Machine-learning estimates, not calculations

HfO2 (Pca21), Pd migration by the interstitial mechanism, polar orthorhombic, charge +1; ML-estimated HSE06 hybrid DFT; migration barrier: 1.92 eV
zinc-blende gallium monoarsenide, vacancy-mediated lithium diffusion on the gallium sublattice, q=-5; ML-predicted r2SCAN meta-GGA; migration barrier: 1.8 eV
β-trisilicon tetranitride, interstitial vanadium diffusion, q=0; surrogate r2SCAN meta-GGA; migration barrier: 0.7 eV
bixbyite diindium trioxide, Si_{i} diffusion, q=+2; estimated r2SCAN meta-GGA; migration barrier: 1.56 eV
zinc-blende ZnTe, Ge_{i} diffusion, q=0; ML-estimated r2SCAN meta-GGA; migration barrier: 0.51 eV
Si (Fd-3m), Ga migration by the interstitial mechanism, diamond-cubic, charge -1; estimated r2SCAN meta-GGA; migration barrier: 0.89 eV
diamond-cubic carbon, Sb_{i} diffusion, q=+1; ML-r2SCAN meta-GGA; migration barrier: 5.7 eV
zinc-blende cadmium(II) telluride, Zr_{i} diffusion, q=+1; ML-estimated r2SCAN meta-GGA; migration barrier: 1.27 eV